orthorhombic MgAg2Al2 (Pmmn) was studied in ML-r2SCAN, where its reflectivity (633 nm) equals 59.3 %.

Within ML-r²SCAN+rVV10, orthorhombic Ba2InAsS5 (Cmc2_1) is found to have a cohesion energy of 4.25 eV/atom.

Within ML-r2SCAN, Sr2H2Te (I4/mmm) is found to have a r2SCAN Eg w/o SOC of 2.17 eV.

tetragonal CaNiIn3 (I4mm) was studied in ML-r2SCAN, where its resistivity–mean free path product along the best axis equals 11.8 ×10⁻¹⁶ Ω m².